cubic FeRh (110) on cubic NbC (100); ML-r²SCAN+rVV10; interfacial contact potential 1.22 eV